Approximate values from a learned model (not simulated directly).

We ran ML-HSE06 + spin-orbit coupling on the GaAsP (31.25% P)/Ge heterojunction, strained to Si (001) (remark: this method failed a lab check) and found that its valence band offset E$_v$(first layer) − E$_v$(second layer) is -0.75 eV. We ran ML-HSE06 + spin-orbit coupling on the ZnCdSe (18.75% Zn)/In$_{0.25}$Al$_{0.25}$Ga$_{0.5}$Sb heterojunction, strained to InP (001) (remark: this method failed a lab check) and found that its valence band offset E$_v$(first layer) − E$_v$(second layer) is -1.62 eV. When In0.0625Al0.125Ga0.8125N/In0.3125Al0.6875N on GaN(10−10) is calculated with ML-HSE06 + spin-orbit coupling (remark: this method failed a lab check), the valence band offset E$_v$(first layer) − E$_v$(second layer) is 0.03 eV. When the InGaAs (25% In)/InAlAs (75% In) heterojunction, strained to InP (110) is calculated with ML-HSE06 + spin-orbit coupling (remark: this method failed a lab check), the valence band offset E$_v$(first layer) − E$_v$(second layer) is 0.10 eV. When the In$_{0.75}$Al$_{0.25}$As$_{0.375}$Sb$_{0.625}$/InSb heterojunction, strained to InSb (001) is calculated with ML-HSE06 + spin-orbit coupling (remark: this method failed a lab check), the valence band offset E$_v$(first layer) − E$_v$(second layer) is -0.06 eV. When the InGaAs (81.25% In)/InAlSb (12.5% In) heterojunction, strained to InP (001) is calculated with ML-HSE06 + spin-orbit coupling (remark: this method failed a lab check), the valence band offset E$_v$(first layer) − E$_v$(second layer) is -0.47 eV. We ran ML-HSE06 + spin-orbit coupling on the InAsP (25% P)/In$_{0.4375}$Ga$_{0.5625}$As$_{0.75}$Sb$_{0.25}$ heterojunction, strained to InP (110) (remark: this method failed a lab check) and found that its valence band offset E$_v$(first layer) − E$_v$(second layer) is -0.27 eV. We ran ML-HSE06 + spin-orbit coupling on Al0.5625Ga0.4375N/In0.1875Al0.8125N on Al0.3125Ga0.6875N(10−10) (remark: this method failed a lab check) and found that its valence band offset E$_v$(first layer) − E$_v$(second layer) is -0.08 eV. We ran ML-HSE06 + spin-orbit coupling on the In$_{0.4375}$Ga$_{0.5625}$As$_{0.1875}$P$_{0.8125}$/HgZnSe (62.5% Hg) heterojunction, strained to GaAs (001) (remark: this method failed a lab check) and found that its valence band offset E$_v$(first layer) − E$_v$(second layer) is -0.17 eV. We ran ML-HSE06 + spin-orbit coupling on Si0.03125Ge0.96875/GaAs0.625P0.375 on Ge(110) (remark: this method failed a lab check) and found that its valence band offset E$_v$(first layer) − E$_v$(second layer) is 0.69 eV. When Si0.9375Sn0.0625/Si0.90625Sn0.09375 on Si(110) is calculated with ML-HSE06 + spin-orbit coupling (remark: this method failed a lab check), the valence band offset E$_v$(first layer) − E$_v$(second layer) is -0.14 eV. We ran ML-HSE06 + spin-orbit coupling on the In$_{0.25}$Al$_{0.1875}$Ga$_{0.5625}$As/InAlAs (25% In) heterojunction, strained to GaAs (001) (remark: this method failed a lab check) and found that its valence band offset E$_v$(first layer) − E$_v$(second layer) is 0.31 eV. When In0.125Ga0.875As0.25Sb0.75/In0.3125Ga0.6875As0.6875P0.3125 on InAs(001) is calculated with ML-HSE06 + spin-orbit coupling (remark: this method failed a lab check), the valence band offset E$_v$(first layer) − E$_v$(second layer) is 0.31 eV. We ran ML-HSE06 + spin-orbit coupling on the InPSb (6.25% Sb)/InAlAs (50% In) heterojunction, strained to In$_{0.1875}$Al$_{0.1875}$Ga$_{0.625}$As (110) (remark: this method failed a lab check) and found that its valence band offset E$_v$(first layer) − E$_v$(second layer) is 0.06 eV. We ran ML-HSE06 + spin-orbit coupling on the AlGaAs (37.5% Al)/InAlAs (31.25% In) heterojunction, strained to In$_{0.5625}$Al$_{0.4375}$P (001) (remark: this method failed a lab check) and found that its valence band offset E$_v$(first layer) − E$_v$(second layer) is 0.10 eV. We ran ML-HSE06 + spin-orbit coupling on In0.375Al0.5625Ga0.0625N/In0.0625Ga0.9375N on GaN(0001) (remark: this method failed a lab check) and found that its valence band offset E$_v$(first layer) − E$_v$(second layer) is 0.04 eV.